According to ML-hybrid DFT (HSE06), PtGa2SiS6 (P-1) has an estimated band-gap energy of 2.00 eV.

At the ML-hybrid DFT (HSE06) level, Zn8Ga4TaSb3N16 (P1) shows an estimated band-gap energy of 2.41 eV.